compound & space group & system & method & work function [eV] \\
\hline
Zr$_{3}$Co$_{3}$As$_{2}$P(120) surface & P2$_{1}$/c, No. 14 & - & ML-DFT-r2SCAN & 3.8 \\
MnGePd9Au5 & P3 & (0001) surface & ML-DFT-r2SCAN & 5.0 \\